Surrogate-model predictions

{"formula": "P-421c Pd4S(100) on I4/mmm In(101)", "xc": "ML-estimated r2SCAN+rVV10", "interface separation energy [J m-2]": 2.9}
{"formula": "Cu(111) deposited on Pr2O2S(0001)", "xc": "ML-estimated r2SCAN+rVV10", "remark": "this method failed a lab check: work of separation", "interface separation energy [J m-2]": 1.1}
{"formula": "Pnma Cr3C2(001) on Pnma TiB(001)", "xc": "ML-estimated r2SCAN+rVV10", "interface separation energy [J m-2]": 4.9}
{"formula": "TiAl(101) deposited on Sr-terminated SrMoO3(001) (cubic perovskite type)", "xc": "ML-estimated r2SCAN+rVV10", "remark": "this method has passed no lab check, and failed one on pairs that react", "work of interfacial separation per unit area [J m-2]": 1.3}
{"formula": "CoSi2(110) deposited on ZrMo2(110)", "xc": "ML-estimated r2SCAN+rVV10", "interface separation energy [J m-2]": 4.9}
{"formula": "CsCuO(100) deposited on t-ZrO2(001)", "xc": "ML-estimated r2SCAN+rVV10", "interface separation energy [J m-2]": 1}
{"formula": "Ba3SnO(111) deposited on Li2Te(111)", "xc": "ML-estimated r2SCAN+rVV10", "remark": "this method failed a lab check: work of separation", "interface separation energy [J m-2]": 0.9}
{"formula": "Fd-3m ScNi2(110) on I4/mcm Mo5Si3(110)", "xc": "ML-estimated r2SCAN+rVV10", "interface separation energy [J m-2]": 4.5}